Task: estimate the ML model of the study of a defect (r²SCAN, against HSE06's band edges) result for a hydrogen interstitial defect (H_i) in ZnLaSbO (space group P4/nmm, #129) (remark: further charges may be stable).
Answer: mid-gap defect formation energy in the most favourable chemical-potential limit 1.52 eV

Q: What does ML-r²SCAN give for Gd3Al11 intermetallic (space group Immm, #71)?
A: The Drude plasma frequency is 3.36 eV.

Q: What does an ML model of a dielectric-dependent hybrid with spin–orbit coupling give for LaInO3/Sr0.5Pb0.5HfO3 on LaIn0.5Lu0.5O3(001) (remark: this method failed a lab check)?
A: The barrier height for holes going from LaInO3 to Sr0.5Pb0.5HfO3 is -0.52 eV.

Task: estimate the ML-r²SCAN+rVV10 result for Ag2YSr3Ge6Te14 (space group F-43m, #216).
Answer: estimated band gap 0.00 eV

Task: estimate the ML model of a dielectric-dependent hybrid with spin–orbit coupling result for an Y0.5La0.5ScO3/Ba0.5Ca0.5Sn0.75Ti0.25O3 heterostructure on a (001) KNbO3 substrate (remark: this method failed a lab check).
Answer: barrier height for holes going from La0.5Y0.5ScO3 to Ba0.5Ca0.5Sn0.75Ti0.25O3 0.53 eV

Q: What does ML-r²SCAN give for the tantalum gold carbide Ta3AuC2 (space group P-3m1, #164)?
A: The bulk modulus B_0 is 248 GPa.

Q: What does ML-HSE06 with spin-orbit coupling give for FeCd2MgGe4Te8 (space group P-1, #2)?
A: The estimated band gap is 1.07 eV.

Task: estimate the ML-r²SCAN result for Tb2PbN (space group P63/mmc) (remark: 4f levels left out).
Answer: estimated band gap 0.00 eV

Q: What does ML-r²SCAN give for a-HfO2 with a crystalline Zr3ScN4 overlayer (remark: a learned potential made the glass)?
A: The unrelaxed work of separation is 2.16 J/m^2.

Q: What does ML-r²SCAN give for RhNa2TeO6 (space group R3, #146)?
A: The m_h is 8.0 m0.

Task: estimate the ML-r²SCAN result for Sn3Ni2In3Zr2Hf2 (space group Cm, #8).
Answer: resistivity ρ at 300 K 44.2 micro-ohm cm

Task: estimate the ML-r²SCAN with HSE06 band edges result for a praseodymium dopant on a barium site (Pr_Ba) in Ba3B3NbSi2O14 (space group P321, #150) (remark: further charges may be stable; 4f levels left out).
Answer: (1+/0) donor level above the valence band 4.09 eV